Approximate values from a learned model for possibly hypothetical materials

According to ML-r2SCAN, F<sub>4</sub>KLa (Pnma, No. 62) has a formation enthalpy of -3.90 eV/atom.
According to ML-r2SCAN, BaHg<sub>6</sub>Pt (P4/mmm, No. 123) has a shear modulus of 11.4 GPa.